Machine-learning estimates, not calculations

[surrogate HSE] 2H-WS2 (P63/mmc), C on S's site next to Zn on W's site: pair binding energy ((C_S-Zn_W)²⁻ from C_S¹⁻ + Zn_W¹⁻, positive if bound) = 0.25 eV
[estimated HSE] beta-N₄Si₃ (P6₃/m, hexagonal), defect pair of a phosphorus dopant on a nitrogen site and a phosphorus dopant on a nitrogen site: pair binding energy ((P_N-P_N)⁰ from P_N⁰ + P_N⁰, positive if bound) = 0.07 eV
[surrogate HSE] diamond-cubic Ge (Fd-3m), Si on Ge's site next to Zn on Ge's site: pair binding energy ((Si_Ge-Zn_Ge)²⁻ from Si_Ge⁰ + Zn_Ge²⁻, positive if bound) = -0.05 eV
[ML-HSE] diamond cubic Si (Fd3̄m, cubic), defect pair of a substitutional chlorine atom and a substitutional carbon atom: pair binding energy (Fermi level at the valence band maximum, positive if bound) = 0.55 eV